ML-r2SCAN+rVV10 with HSE06 band edges gives the Fm-3m Co(110)/Pmn21 Cu2MgSiS4(110) contact (remark: this method failed a lab check) a Schottky barrier height for electrons of 1.79 eV.

ML-r2SCAN+rVV10 with HSE06 band edges predicts that the Fm-3m Pt(111)/Pnma LaFeO3(110) contact (remark: this method failed a lab check) has a Schottky barrier height for electrons of 1.98 eV.